BaAg2ZrS4 in I222 / ML-r2SCAN+rVV10 / static permittivity 13